Estimated by a model fitted to DFT

At the surrogate HSE06 level, Cl on the C sublattice immediately neighbouring the Cd-on-Si substitution in 4H-SiC shows a neutral-state association energy of 5.85 eV.
At the surrogate HSE06 level, a N_O substitution next to selenium at an oxygen site in monoclinic HfO2 (remark: shallow levels aren't counted) shows a transition level above valence band (+1/-1) of 2.69 eV.
At the ML-r2SCAN level, Ti_int, q = +4 in wurtzite GaN shows an activation energy for migration of 1.73 eV.